Task: estimate the ML-LDA result for an Al6Ge5(010) slab in Ibam.
Answer: work function 4.71 eV

Q: What does ML-r²SCAN give for K2HTa2O6Cl in Pca2_1?
A: The estimated band gap is 3.51 eV.

Task: estimate the ML-r²SCAN result for a solid solution of copper in titanium at a temperature of 700 K.
Answer: free energy of segregation to grain boundaries -0.41 eV

Q: What does ML-r²SCAN give for Mg2GeSc9 in P4/mmm?
A: The formation energy is -0.11 eV/atom.

Task: estimate the ML-r²SCAN with HSE06 band edges result for Sb_S in ordered GeSe0.75S0.25 in R3m (remark: further charges may be stable).
Answer: transition level above valence band (0/-1) 0.00 eV

Q: What does ML-r²SCAN give for Ca2Zn6In in P-3m1?
A: The shear modulus is 16.7 GPa.

Q: What does ML-r²SCAN+rVV10 with HSE06 band edges give for Ti9Se2(010) [Pbam] on top of CuAlTe2(103) [I-42d], coincidence cell 4 (remark: this method failed a lab check)?
A: The electron barrier is 1.23 eV.

Q: What does ML-r²SCAN+rVV10 give for a film of YSe(100) [Fm-3m] on CrB(111) [Cmcm] (remark: this method failed a lab check)?
A: The work of separation is 2.12 J/m².

Q: What does ML-r²SCAN+rVV10 give for SiAlZrTaOx glass (Si:Al:Zr:Ta = 71:10:10:9) (remark: a learned potential made the glass)?
A: The formation energy is -3.04 eV/atom.

Task: estimate the ML-r²SCAN result for Ho2Ge2O7 in P41212.
Answer: bulk modulus 150 GPa

Task: estimate the ML-r²SCAN result for a SrCu3Si(110) slab in Imma.
Answer: surface energy 1.02 J/m2

Task: estimate the ML-r²SCAN result for AlSiTaOx glass (Al:Si:Ta = 44:40:16) (remark: a learned potential made the glass).
Answer: estimated gap with tail states 3.88 eV

Q: What does ML-r²SCAN give for Zr2NiPt in P2_1/m?
A: The estimated band gap is 0.00 eV.

Task: estimate the ML-r²SCAN result for SrSiAs2 in I-42d.
Answer: mean electron effective mass 0.48 m_e

Task: estimate the ML-r²SCAN+rVV10 result for amorphous Al49Si37Bi14 oxide (remark: a learned potential made the glass).
Answer: Young's modulus 89 GPa

Task: estimate the ML-r²SCAN, quasi-harmonic to first order result for Zn3Ta2O8 in Cmce.
Answer: mean linear thermal expansion at 300 K by r2SCAN 6.3 10⁻⁶/K

Q: What does ML-r²SCAN give for K2ThSi3O9 in P3m1?
A: The electronic permittivity by r2SCAN is 2.62.

Task: estimate the ML-r²SCAN result for MgTa2O6 in R3.
Answer: electronic permittivity by r2SCAN 4.62

Q: What does ML-r²SCAN give for Ca2LaNp3O12 in Pnc2?
A: The mean electron effective mass is 10.0 m_e.

Task: estimate the ML-r²SCAN result for the (001) surface of C10H5F5Fe in P-1 (from the bulk band edges).
Answer: ionization energy 5.56 eV

Task: estimate the ML-r²SCAN+rVV10 result for Re2O4Cl5 in P1.
Answer: mean electron effective mass 15.3 m_e

Task: estimate the ML-r²SCAN result for a Fe3Ni2Ir8Rh6(221) slab in C2/c.
Answer: surface energy 2.42 J/m2

Task: estimate the ML-r²SCAN result for Ca2ZnSi2CO9 in C2/c.
Answer: hole mass 6.4 m_e

Q: What does ML-r²SCAN give for ZnSi10WN14 in R-3?
A: The shear modulus is 80 GPa.

Q: What does ML-r²SCAN with HSE06's shift give for Ga–In–Se glass (34 at.% Ga, 17 at.% In and 49 at.% Se) (remark: a learned potential made the glass; this method failed a lab check)?
A: The estimated Tauc gap is 1.13 eV.

Task: estimate the ML-r²SCAN+rVV10 result for amorphous Ge45As31Se24 (remark: a learned potential made the glass).
Answer: formation energy 0.02 eV/atom

Q: What does ML-r²SCAN+rVV10 give for a LaScAl6C6(010) slab in Cc?
A: The ionization energy is 4.06 eV.

Q: What does ML-r²SCAN give for a dilute Mn solute in Sn in I41/amd?
A: The heat of solution from its element is 0.54 eV.

Task: estimate the ML-r²SCAN+D3 result for Ge–As–Sb–Se glass (5 at.% Ge, 16 at.% As, 12 at.% Sb and 67 at.% Se) (remark: a learned potential made the glass).
Answer: formation energy -0.08 eV/atom

Q: What does ML-r²SCAN, quasi-harmonic to first order give for Sr3CaRh8 in R3m?
A: The mean linear thermal expansion at 300 K by r2SCAN is 11.7 10⁻⁶/K.

Task: estimate the ML-r²SCAN result for the (131) surface of Li3Er2RhS6 in C2/m (remark: 4f levels left out).
Answer: ionization energy 5.14 eV

Task: estimate the ML-r²SCAN+rVV10 with HSE06 band edges result for As_i in InAsSe4 in I-4 (remark: further charges may be stable).
Answer: transition level above valence band (+1/0) 0.99 eV